Formula & Space group & System & Method & E$_{vac}$ − E$_{VBM}$ [eV] \\
\hline
ZnSrTeO & R3m, #160 & (11-20)-oriented surface & ML-r²SCAN & 4.58 \\
KPuCl6 & C2/m & (10-1) face & ML-r²SCAN+rVV10 & 7.74 \\
Ge$_{9}$Si & Cmcm, #63 & (111)-oriented surface & ML-r²SCAN & 4.88 \\
LuCsSi$_{4}$Te$_{10}$ & I-4, #82 & (100)-oriented surface & ML-r²SCAN & 5.35 \\
Na4CoAl2Ge3O12Br (010) & Cc, monoclinic & - & ML-r²SCAN & 5.32 \\
americium bromide (AmBr$_{2}$) & P6$_{3}$/mmc, #194 & (0001)-oriented surface & ML-r²SCAN+D4 & 4.37 \\
thallium uranium fluoride (TlUF$_{5}$) & P2$_{1}$/c, #14 & (100)-oriented surface & ML-r²SCAN & 4.56 \\
TeCO$_{4}$ & P4$_{2}$/n, #86 & (100)-oriented surface & ML-r²SCAN+rVV10 & 7.88 \\